Machine-learning estimates, not calculations

[ML-r²SCAN+rVV10] cubic NbC(100) on top of rhombohedral CaPdF6(11-20) (remark: this method failed a lab check: work of separation): work per unit area to separate the interface into two free surfaces = 2.3 J m-2
[ML-r²SCAN+rVV10] rhombohedral NaInS2(10-14) on top of tetragonal AlInP2(100) [zincblende (110)]: work per unit area to separate the interface into two free surfaces = 0.81 J m-2
[ML-r²SCAN+rVV10] I41/amd WB(001) on P-3m1 PtSe2(0001): work per unit area to separate the interface into two free surfaces = 1.17 J m-2
[ML-r²SCAN+rVV10] tetragonal WB(001) on top of tetragonal V8N(100): work per unit area to separate the interface into two free surfaces = 6.1 J m-2
[ML-r²SCAN+rVV10] CuPd(110)/MgB2(10−11) (aluminium diboride type) interface (remark: this method has passed no lab check, and failed one on pairs that react): reversible work per unit area to separate the interface into two free surfaces = 3.26 J m-2
[ML-r²SCAN+rVV10] P63/mmc CrSb(0001) on Im-3m K(111): work per unit area to separate the interface into two free surfaces = 1.13 J m-2
[ML-r²SCAN+rVV10] rhombohedral Al4C3(0001) on top of rock-salt LiI(110): work per unit area to separate the interface into two free surfaces = 0.29 J m-2
[ML-r²SCAN+rVV10] CsCl-type SmRh(110) on top of hexagonal NbAu2(10-10): work per unit area to separate the interface into two free surfaces = 3.61 J m-2
[ML-r²SCAN+rVV10] cubic MgRh2O4(100) on top of cubic NaBr(100): work per unit area to separate the interface into two free surfaces = 1.1 J m-2
[ML-r²SCAN+rVV10] Pm-3m Po(100) on Pm-3m HfRu(100): work per unit area to separate the interface into two free surfaces = 2.76 J m-2
[ML-r²SCAN+rVV10] fcc Al(111) on top of tetragonal Pd4Se(110): work per unit area to separate the interface into two free surfaces = 4.29 J m-2
[ML-r²SCAN+rVV10] cubic RbF(100) on top of rhombohedral SrCN2(11-20): work per unit area to separate the interface into two free surfaces = 0.47 J m-2
[ML-r²SCAN+rVV10] Fd-3m YRh2(100) on P6/mmm BaAg5(11-21): work per unit area to separate the interface into two free surfaces = 2.39 J m-2
[ML-r²SCAN+rVV10] orthorhombic Ti9Se2(010) on top of cubic OsSi(100) (remark: this method failed a lab check: work of separation): work per unit area to separate the interface into two free surfaces = 3.63 J m-2
[ML-r²SCAN+rVV10] orthorhombic YGe(111) on top of tetragonal Ti2N(111): work per unit area to separate the interface into two free surfaces = 3.21 J m-2
[ML-r²SCAN+rVV10] tetragonal TiGa3(101) on top of tetragonal Sr4As2O(001) (remark: this method failed a lab check: work of separation): work per unit area to separate the interface into two free surfaces = 1.18 J m-2
[ML-r²SCAN+rVV10] tetragonal Hf5Te4(110) on top of cubic HfPdSn(110) (remark: this method failed a lab check: work of separation): work per unit area to separate the interface into two free surfaces = 1.62 J m-2
[ML-r²SCAN+rVV10] tetragonal NbPd3(001) on top of cubic RbCaF3(100) (remark: this method failed a lab check: work of separation): work per unit area to separate the interface into two free surfaces = 1.02 J m-2
[ML-r²SCAN+rVV10] orthorhombic CaZrO3(100) on top of cubic MgAl2O4(110): work per unit area to separate the interface into two free surfaces = 2.77 J m-2
[ML-r²SCAN+rVV10] Sr(001)/CaTiO3(001) (orthorhombic perovskite type) interface (remark: this method failed a lab check: a work of adhesion's change between two substrates): reversible work per unit area to separate the interface into two free surfaces = 1.03 J m-2
[ML-r²SCAN+rVV10] cubic LaSb(100) on top of antifluorite Rh2P(111): work per unit area to separate the interface into two free surfaces = 1.91 J m-2
[ML-r²SCAN+rVV10] cubic RuAl(100) on top of cubic V3Sb(110): work per unit area to separate the interface into two free surfaces = 6.91 J m-2
[ML-r²SCAN+rVV10] P-4m2 InGaSb2(100) [zincblende (110)] on P43212 Cu2S(100): work per unit area to separate the interface into two free surfaces = 0.39 J m-2
[ML-r²SCAN+rVV10] Ba(110) on MgB2(10−11) (aluminium diboride structure) (remark: this method has passed no lab check, and failed one on pairs that react): reversible work per unit area to separate the interface into two free surfaces = 1.57 J m-2
[ML-r²SCAN+rVV10] monoclinic TaON(100) on top of tetragonal CaMoO4(001): work per unit area to separate the interface into two free surfaces = 1.96 J m-2
[ML-r²SCAN+rVV10] triclinic HfZrO4(001) [baddeleyite (001)] on top of rhombohedral SnSb2Te4(0001): work per unit area to separate the interface into two free surfaces = 0.4 J m-2
[ML-r²SCAN+rVV10] antiperovskite Ti3AlN(110) on top of cubic CoSi(100): work per unit area to separate the interface into two free surfaces = 4.03 J m-2
[ML-r²SCAN+rVV10] TiSi2(010) [Cmcm] on top of hexagonal WC(11-20): work per unit area to separate the interface into two free surfaces = 4.3 J m-2
[ML-r²SCAN+rVV10] cubic YB12(110) on top of orthorhombic CrB(010): work per unit area to separate the interface into two free surfaces = 4.72 J m-2
[ML-r²SCAN+rVV10] pyrite-type PdAs2(100) on top of cubic SrS(100) (remark: this method failed a lab check: work of separation): work per unit area to separate the interface into two free surfaces = 0.64 J m-2
[ML-r²SCAN+rVV10] orthorhombic Nb2C(100) on top of bcc Ta(110): work per unit area to separate the interface into two free surfaces = 3.82 J m-2
[ML-r²SCAN+rVV10] Fm-3m TaN(100) on Pmn21 Te2SO7(010) (remark: this method failed a lab check: work of separation): work per unit area to separate the interface into two free surfaces = 0.97 J m-2